Surrogate-model predictions:

compound & space group & case & theory & remark & result \\
\hline
CuNa2SbS4 & P-3c1, No. 165 & for T = 300 K & ML-r²SCAN+rVV10 & - & monoisotopic lattice thermal conductivity 1.6 W/m·K \\
Cu6I2NCl3O9 & Pnma, No. 62 & - & ML-hybrid DFT (HSE06) & - & electronic contribution to the dielectric constant 4.3 \\
ZnAu2F12 & C2/c & - & ML-DFT (r2SCAN) & - & electronic contribution to the dielectric constant 2.9 \\
In3EuO6(011) surface & P2_1/c, No. 14 & - & ML-DFT (r2SCAN) & - & surface energy σ 1.3 J m-2 \\
As & I4/mmm, No. 139 & dilute Fe solute & ML-DFT (r2SCAN) & - & enthalpy of solution from the pure element 0.5 eV \\
PtPdCuS4 & Imma, No. 74 & Cu and Pd on each other's sites, charge: 0 & ML-DFT (r2SCAN) & - & formation energy of a pair of neighbouring anti-site defects 0.2 eV \\
glassy SiBiOxNy (Si:Bi = 86:14, O:N = 91:9) & - & - & ML-r²SCAN+rVV10 & a learned potential made the glass & Young's modulus 71 GPa \\
KMn2Sn & P63/mmc & - & ML-DFT (r2SCAN) & - & ΔHf 0.0 eV per atom \\
FeBa3SbO7 & Cmcm, No. 63 & - & ML-DFT (r2SCAN) & - & high-frequency dielectric constant ε∞ (r2SCAN) 4.4 \\
BiYCl6 & C2, No. 5 & - & ML-r²SCAN+rVV10 & - & average electron effective mass 3 m0 \\
Zr2RhSi & Amm2 & - & ML-DFT (r2SCAN) & - & estimated energy band gap 0.0 eV \\
VCoMg14O16 & P4/mmm, No. 123 & - & ML-r²SCAN+U+rVV10 & - & G-modulus 130 GPa \\
tetragonal GeO2(110) contacted by CoSi2(111) & - & - & ML-r²SCAN+rVV10 with HSE06 band edges & this method failed a lab check & n-type barrier height 0.3 eV \\
Li3Cd & Pm-3m & neutral Li vacancy, Li-rich & ML-DFT (r2SCAN) & - & formation energy 0.6 eV \\
PaLa3K3S8 & R-3m, No. 166 & - & ML-r²SCAN+rVV10 & - & estimated energy band gap 0.6 eV \\
monolayer PdS2 on TiN(110) & - & - & ML-r²SCAN+rVV10 with HSE06 band edges & this method failed a lab check & n-type barrier height 0.9 eV \\
HfGeO4(001) contacted by Cr(110) & - & - & ML-r²SCAN+rVV10 with HSE06 band edges & this method failed a lab check & n-type barrier height 1.6 eV \\
rhombohedral CuAlO2(01-12)/rhombohedral Ga2O3(01-12) junction & - & - & ML-r²SCAN+rVV10 with HSE06 band edges & - & barrier height for holes going from the film to the substrate 2.5 eV \\
NiAl(110)/arsenene monolayer & - & - & ML-r²SCAN+rVV10 & - & rigid work of separation 1.1 J m-2 \\
Sn2Ba3P4 & P2_1/c, No. 14 & C_{P} center & ML-hybrid DFT (HSE06) & further charges may be stable & (-/0) level relative to the valence band maximum 0.5 eV \\
H19C20S3N5O4 & P2_1, No. 4 & - & ML-r²SCAN+rVV10 & - & effective mass of a hole (m*h) 11 m0 \\
VPd4P2 & P42/mnm & (100) surface & ML-DFT (r2SCAN) & - & work function Φ 4.6 eV \\
Sr(111) on C(001) (diamond structure) & - & - & ML-r²SCAN+rVV10 & this method failed a lab check & interfacial cleavage energy 2.6 J m-2 \\
V2Ba3S8 & R-3m, No. 166 & Va_{S} center & ML-r²SCAN+rVV10 with HSE06 band edges & further charges may be stable & (0/+) level relative to the valence band maximum 1.9 eV \\